Estimates, from a fitted model

ML-estimated thermal conductivity [W/(m K)]:
Mg$_2$CdBa$_{1.8}$Ca$_{0.2}$Te$_5$ (No. 119): 0.65
Ca$_4$ScB$_3$O$_{10}$: 2.62
Ag$_3$Nd$_2$Bi$_3$O$_9$: 1.03
CsLi$_2$PSe$_4$: 0.91
Eu$_4$B$_2$O$_9$: 4.76
P$_2$Au: 2.69
CaZnBi (No. 216): 1.98
TaH$_5$: 18.7
KAgS: 1.07
KTmSe$_2$: 2.90
Zr0.92Y0.08O1.926: 3.55
Sn0.89Ge0.11Se: 0.86
EuPbSe$_2$: 1.17
Cs$_3$BiSe$_3$: 0.446
cerium copper arsenide CeCu4As12: 2.71
Rh1.9Fe0.1Se3: 2.85
Tl3AsO4: 1.08
As4Ca3In2: 1.85
TbSbSe: 10.1
RuAs$_3$: 9.7
Fe0.91Ni0.09Se: 2.31
Na0.55Ag0.4InTe1.7S0.3: 0.452
Nd$_2$SnTe$_5$: 1.07
TaOF$_3$: 2.69